Surrogate-model predictions

## beta-SiC, pair made of a Sr atom occupying a Si lattice site and a S atom occupying a C lattice site (Sr_Si–S_C)
ML-HSE06 results
remark: shallow levels aren't counted
donor level (0/+1) above Ev: 0.67 eV

## monoclinic ZrO₂, diffusion of the Te_O-V_O complex, neutral
ML-estimated r²SCAN results
migration barrier: 3.05 eV

## polar orthorhombic HfO₂ (Pca2₁), pair made of a S atom occupying an O lattice site and a Nb atom occupying a Hf lattice site (S_O–Nb_Hf)
ML-HSE06 results
complex binding energy for Fermi energy at the conduction band edge (> 0 is attractive): 0.84 eV

## alpha-Al2O3 (R-3c), Sn on Al's site next to Y on Al's site
estimated HSE06 results
remark: shallow levels aren't counted
transition level (-1/+1) above Ev: 5.73 eV

## HfZrO4 (Pc), Hf on Zr's site next to Sr on Hf's site, an ordered alloy
estimated HSE06 results
complex binding energy for neutral pair from neutral constituents (> 0 is attractive): 0.12 eV

## monoclinic Ga₂O₃, pair made of a S atom occupying an O lattice site and a Cu atom occupying a Ga lattice site (S_O–Cu_Ga)
ML-predicted HSE06 results
remark: shallow levels aren't counted
transition level (+4/+5) above Ev: 0.75 eV